These calculated values have been blurred a little, so none is exact

According to approximate HSE06, a nearest-neighbor pair of an extra, interstitial nitrogen atom and tantalum substituting for hafnium in monoclinic HfO2 (space group P21/c) (remark: Ta_Hf–N_i can rearrange into a lower defect) has a transition level above valence band (+3/+2) of 1.97 eV.

According to approximate HSE06, the C_Si-H_i complex in 4H-SiC (space group P63mc) has a 0/-1 thermodynamic level (from VBM) of 2.7 eV.